According to ML-r²SCAN+rVV10, PtCoO2(0001) [R-3m] on CuAlO2(01-12) [R-3m] (remark: this method failed a lab check) has a work of separation of 2.87 J/m².

According to ML-r²SCAN+rVV10, Rb2S3(100) [Cmc21] on PbSe(100) [Fm-3m] (remark: this method failed a lab check) has a work of separation of 0.37 J/m².

According to ML-r²SCAN+rVV10, Pmmn Cu3Ge(001) on P42/n Ag4SiO4(101) (remark: this method failed a lab check) has a work of separation of 1.68 J/m².

At the ML-r²SCAN+rVV10 level, In2Ge2O7(010) [C2/m] on ZnGa2O4(111) [Fd-3m] (remark: this method failed a lab check) shows a work of separation of 2.41 J/m².

According to ML-r²SCAN+rVV10, P6/mmm AlB2(0001) on P63/mmc Ta2AlC(0001) (remark: this method failed a lab check) has a work of separation of 5.86 J/m².

According to ML-r²SCAN+rVV10, BaBr2(001) [Pnma] on ZnS(110) [F-43m] (remark: this method failed a lab check) has a work of separation of 0.36 J/m².

At the ML-r²SCAN+rVV10 level, Im-3m Na(100) on Pm-3m TmTl(110) (remark: this method failed a lab check) shows a work of separation of 0.82 J/m².

According to ML-r²SCAN+rVV10, YbIn(100) [Pm-3m] on TiO2(101) [I41/amd] (remark: this method failed a lab check) has a work of separation of 2.42 J/m².

At the ML-r²SCAN+rVV10 level, P63/mmc Ti(0001) on Fm-3m RbBr(110) (remark: this method failed a lab check) shows a work of separation of 0.65 J/m².

At the ML-r²SCAN+rVV10 level, BaSrTi2O6(100) [I4mm] [perovskite (110)] on InGaP2(100) [P-4m2] [zincblende (110)] (remark: this method failed a lab check) shows a work of separation of 1.19 J/m².

At the ML-r²SCAN+rVV10 level, WC(11-20) [P-6m2] on Cu2ZnGeTe4(100) [I-4] (remark: this method failed a lab check) shows a work of separation of 2.07 J/m².

According to ML-r²SCAN+rVV10, P-3m1 BaMg2As2(0001) on P63mc CdSe(11-20) (remark: this method failed a lab check) has a work of separation of 0.73 J/m².

At the ML-r²SCAN+rVV10 level, Ag2GeO3(001) [P212121] on SrTiO3(110) [Pm-3m] (remark: this method failed a lab check) shows a work of separation of 1.55 J/m².

At the ML-r²SCAN+rVV10 level, Al(100) [Fm-3m] on InSb(110) [F-43m] (remark: this method failed a lab check) shows a work of separation of 0.87 J/m².

According to ML-r²SCAN+rVV10, Er2O2Se(01-11) [P-3m1] on InSe(0001) [R3m] (remark: this method failed a lab check) has a work of separation of 0.33 J/m².

At the ML-r²SCAN+rVV10 level, Bi2Te3(0001) [R-3m] on GdNbO4(22-1) [C2/c] (remark: this method failed a lab check) shows a work of separation of 0.39 J/m².

According to ML-r²SCAN+rVV10, Xe(111) [Fm-3m] on CaZn2P2(0001) [P-3m1] (remark: this method failed a lab check) has a work of separation of 0.21 J/m².

According to ML-r²SCAN+rVV10, Pm-3m CsBr(110) on I4/mcm Ba3SiO5(001) (remark: this method failed a lab check) has a work of separation of 0.51 J/m².

At the ML-r²SCAN+rVV10 level, I-43m Ca4Al6O13(100) on P-1 HfZrO4(101) [baddeleyite (-101)] (remark: this method failed a lab check) shows a work of separation of 1.75 J/m².

According to ML-r²SCAN+rVV10, Xe(110) [Fm-3m] on TiO2(101) [P42/mnm] (remark: this method failed a lab check) has a work of separation of 0.19 J/m².

At the ML-r²SCAN+rVV10 level, CdS(110) [F-43m] on TaN(100) [Fm-3m] (remark: this method failed a lab check) shows a work of separation of 1.16 J/m².

At the ML-r²SCAN+rVV10 level, Pm-3m PrCd(100) on P63mc CdS(10-10) (remark: this method failed a lab check) shows a work of separation of 1.94 J/m².

At the ML-r²SCAN+rVV10 level, ZrGe(110) [Pnma] on TiAlN2(001) [P4/mmm] [rock salt (100)] (remark: this method failed a lab check) shows a work of separation of 2.01 J/m².

According to ML-r²SCAN+rVV10, ThN(111) [Fm-3m] on CaGa2As2(11-20) [R-3m] (remark: this method failed a lab check) has a work of separation of 2.19 J/m².